Machine-learning estimates for materials that may not exist:

We ran ML-r2SCAN meta-GGA on an IrSi/diamond(111) Schottky contact and found that its specific interfacial energy is 3.32 J m⁻².
We ran ML-r2SCAN meta-GGA on a LaRu2/α-Ga2O3(0001) Schottky contact and found that its specific interfacial energy is -3.33 J m⁻².
We ran ML-r2SCAN meta-GGA on a ScB12/InAs(110) Schottky contact and found that its specific interfacial energy is 1.67 J m⁻².
When an YCu2/GaN(000-1) Schottky contact is calculated with ML-r2SCAN meta-GGA, the specific interfacial energy is 0.37 J m⁻².
We ran ML-r2SCAN meta-GGA on RuGa on Ge(111) and found that its specific interfacial energy is 0.66 J m⁻².
We ran ML-r2SCAN meta-GGA on WGe2 on Si(111), with segregated Ag and found that its specific interfacial energy is 1.21 J m⁻².
We ran ML-r2SCAN meta-GGA on a ZrZn2/H-terminated diamond(111) Schottky contact and found that its specific interfacial energy is 0.42 J m⁻².
We ran ML-r2SCAN meta-GGA on a Pd2Si/ZnTe(110) Schottky contact and found that its specific interfacial energy is 1.02 J m⁻².
We ran ML-r2SCAN meta-GGA on a LaNi3/Si(111) Schottky contact and found that its specific interfacial energy is -1.07 J m⁻².
We ran ML-r2SCAN meta-GGA on RuO2 on O-terminated diamond(001) and found that its specific interfacial energy is -1.93 J m⁻².
When a RuSb/CdZnTe2(110) Schottky contact is calculated with ML-r2SCAN meta-GGA, the specific interfacial energy is 0.73 J m⁻².
We ran ML-r2SCAN meta-GGA on a ScCo/H-terminated diamond(100) Schottky contact and found that its specific interfacial energy is 1.88 J m⁻².